Calculated results with some random noise added

approximate HSE06 predicts that the Sc vacancy adjacent to N occupying one O site in cubic Sc2O3 has a E_B (neutral) of 4.27 eV.
approximate HSE06 gives a complex of Y substituting for Al and Ca occupying one Al site at nearest-neighbour separation in α-Al2O3 a binding energy of the complex formed via Ca_Al(+1) + Y_Al(+1) → Ca_Al–Y_Al(+2) of 0 eV.
approximate HSE06 predicts that N on the O site next to a H atom at an interstitial site in α-quartz SiO2 (P3221) (remark: N_O–H_i(-2) is lower with its parts further apart) has a 0/-2 ionization level above the VBM of 7.02 eV.
approximate HSE06 gives the Al_Si-O_C pair in 4H-SiC a E(+1/0) − E_VBM of 2.65 eV.